ML estimates.

Calculations on Y3CBi(100) (Pm-3m, #221) with ML-DFT (r2SCAN) yield a vacuum work function of 2.87 eV.
Calculations on Ta6Ge9Pt25(041) (Pbam, #55) with ML-DFT (r2SCAN) yield a vacuum work function of 4.96 eV.
Calculations on the (114) surface of Sr2Al3Si4Ni6Pd (I-4m2) with ML-DFT (r2SCAN) yield a vacuum work function of 3.87 eV.
Calculations on YP(100) (Fm-3m, #225) with ML-DFT (r2SCAN) yield a vacuum work function of 4.06 eV.
Calculations on Ti5Pd4Cu(310) (Pmmm, #47) with ML-DFT (r2SCAN) yield a vacuum work function of 4.11 eV.
Calculations on Fe2Cu6Ni5Pd(101) (Amm2, #38) with ML-DFT (r2SCAN) yield a vacuum work function of 4.67 eV.
Calculations on SmCoGa5(01-1) (P-1, #2) with ML-DFT (r2SCAN) yield a vacuum work function of 4.09 eV.
Calculations on the (11-20) surface of PtSnS3 (R3m) with ML-DFT (r2SCAN) yield a vacuum work function of 5.32 eV.
With ML-DFT (r2SCAN), we obtain for CuSn(100) (P2_1/m, #11) a vacuum work function of 4.38 eV.
With ML-vdW-DF-cx, we obtain for CoFeTi4S8(001) (P-1, #2) a vacuum work function of 4.70 eV.
With ML-DFT (r2SCAN), we obtain for Ti4MgTe4(130) (I4/m, #87) a vacuum work function of 3.65 eV.
With ML-DFT (r2SCAN), we obtain for Ga2Sn(103) (I4/mmm, #139) a vacuum work function of 4.21 eV.
Calculations on InPrFeN2(110) (Pnma, #62) with ML-DFT (r2SCAN) yield a vacuum work function of 3.44 eV.
Calculations on the (001) surface of Mn4Ni15Bi (P4/mmm) with ML-DFT (r2SCAN) yield a vacuum work function of 4.23 eV.
Calculations on Fe5Mg4Ca(11-1) (C2, #5) with ML-DFT (PBEsol) yield a vacuum work function of 3.30 eV.
Calculations on CrPtSi2(011) (P2_1/m, #11) with ML-DFT (r2SCAN) yield a vacuum work function of 4.72 eV.